compound & theory & remark & static k value \\
\hline
amorphous Sb35As17Se39S9 & ML-r2SCAN & a learned potential made the glass & 24 \\
a-Y$_{2}$O$_{3}$-ZrO$_{2}$-SiO$_{2}$-TeO$_{2}$ (27.9 mol% ZrO$_{2}$, 10.9 mol% SiO$_{2}$ and 6.2 mol% TeO$_{2}$, balance Y$_{2}$O$_{3}$) & ML-r2SCAN & a learned potential made the glass & 19 \\
a-Te$_{72}$Si$_{18}$Ge$_{10}$ & ML-r2SCAN & a learned potential made the glass & 16 \\
amorphous Hf47Al35P18 oxide & ML-r2SCAN & a learned potential made the glass & 11 \\
a-In$_{2}$O$_{3}$-SnO$_{2}$-Al$_{2}$O$_{3}$-ZnO (21.8 mol% In$_{2}$O$_{3}$, 19 mol% Al$_{2}$O$_{3}$ and 18.3 mol% ZnO, balance SnO$_{2}$) & ML-r2SCAN & a learned potential made the glass & 14 \\
a-SiO$_{2}$-SrO (32 mol% SrO, balance SiO$_{2}$) & ML-r2SCAN & a learned potential made the glass & 7.2 \\
a-C$_{50}$Ni$_{28}$N$_{22}$ (3.254 g/cc) & ML-r2SCAN & a learned potential made the glass & 12 \\
a-ZrO$_{2}$-SiO$_{2}$-HfO$_{2}$-Ta$_{2}$O$_{5}$ (26.7 mol% SiO$_{2}$, 11.3 mol% HfO$_{2}$ and 2.6 mol% Ta$_{2}$O$_{5}$, balance ZrO$_{2}$) & ML-r2SCAN & a learned potential made the glass & 16 \\
amorphous Si74Y19Al7 oxynitride with 50% N & ML-r2SCAN & a learned potential made the glass & 10 \\
a-Bi$_{2}$O$_{3}$-Ta$_{2}$O$_{5}$-TiO$_{2}$ (36.5 mol% Ta$_{2}$O$_{5}$ and 26.1 mol% TiO$_{2}$, balance Bi$_{2}$O$_{3}$) & ML-r2SCAN & a learned potential made the glass & 26 \\
a-Bi$_{39}$As$_{31}$Ge$_{30}$ & ML-r2SCAN & a learned potential made the glass & 29 \\
amorphous Zr46Si44N10 oxynitride with 46% N & ML-r2SCAN & a learned potential made the glass & 17 \\